Crystal; Symmetry; System; Theory; Remark; Result
HfAsVMo; F-43m; -; ML-r²SCAN; -; estimated band gap 0.00 eV
Bi31CrO32S16; Cmm2; (112) surface; ML-r²SCAN; -; surface energy per unit area 0.50 J/m^2
PdCo3Hg4; P4/mmm; (110) surface; ML-GGA-PBEsol; -; E_vac − EF 4.50 eV
Co3ReTi2; P63/mmc; -; ML-r²SCAN; -; estimated band gap 0.00 eV
TaBa2Na3N4; C2/c; (100) facet; ML-r²SCAN; -; surface energy per unit area 0.66 J/m^2
Bi3Sn2GaSb; P4mm; -; ML-r2SCAN+rVV10; -; shear modulus μ 18.0 GPa
amorphous alumina–GaZr interface; -; -; ML-r²SCAN; "a learned potential made the glass; this method failed a lab check"; effective work function of the metal on the dielectric 3.82 eV
Lu23.4Hf18.4O30.8N27.4 glass; -; -; ML-r2SCAN+rVV10; a learned potential made the glass; per-atom formation energy -2.74 eV per atom
Ga2S3; C2221; (310) surface; ML-r²SCAN; -; ionization potential (IP) 6.44 eV
amorphous zirconia–LaV interface, interfacial oxygen 7 nm⁻²; -; -; ML-r²SCAN; "a learned potential made the glass; this method failed a lab check"; effective work function of the metal on the dielectric 3.49 eV
amorphous Ga2Hf2O7 on top of gallium antimonide; -; -; ML-r2SCAN with hybrid band edges; "a learned potential made the glass; this method failed a lab check"; conduction band offset (insulator relative to the semiconductor) 1.44 eV
amorphous P0.8Si0.2Se0.36N0.83 on 4H-SiC; -; -; ML-r2SCAN with hybrid band edges; "a learned potential made the glass; this method failed a lab check"; conduction band offset (insulator relative to the semiconductor) 2.17 eV
Pb3Cd; Pnma; (010) surface; ML-r²SCAN; -; E_vac − EF 3.81 eV
CaWO4; Pm; -; ML-HSE06, on the structure from r2SCAN+U; -; electronic contribution to the relative permittivity at the HSE06 level 3.92
CuAu(101)/CuAl2-type ditantalum silicide (101) stack; -; -; ML-r2SCAN+rVV10; this method failed a lab check; interfacial cleavage energy 3.41 J/m^2
Hf19.7Al11.7Si8.9O29.9N29.9 glass; -; -; ML-r2SCAN+rVV10; a learned potential made the glass; per-atom formation energy -2.40 eV per atom
indium arsenide/GaAsSb (Sb content 12.5%) interface (substrate: AlSb(001)); -; -; ML-HSE06 with spin–orbit coupling; this method failed a lab check; valence-band edge of the first layer above that of the second layer -0.40 eV
potassium selenide (110)/vanadium aluminum carbide (0001) interface; -; -; ML-r2SCAN+rVV10; this method failed a lab check; work of separation (WoS) 1.43 J/m^2
ordered CuGaSe1.5S0.5; C2; N_S; ML-r2SCAN with HSE06 band edges; further charges may be stable; (0/-1) charge transition level above the VBM 0.08 eV
GeTePb4O9; P42/mbc; -; ML-r2SCAN+rVV10; -; shear modulus μ 31.1 GPa
CsTa(PO4)2; P-3m1; -; ML-r²SCAN; -; lattice contribution to the thermal conductivity at 300 K (directional average, single isotope per element, r2SCAN + BTE) 1.75 W/(m·K)
Ga10Ni17Ba3; P-3m1; -; ML-r²SCAN; -; bulk elastic modulus 84 GPa
Ga7Te10(01-12) with a cadmium tin arsenide (110) overlayer; -; -; ML-r2SCAN+rVV10 with HSE06 band edges; -; valence-band edge of the film above that of the substrate 0.14 eV
MgLaCa; P4/nmm; (001) facet; ML-r²SCAN; -; E_ads of H2O (r2SCAN) -0.81 eV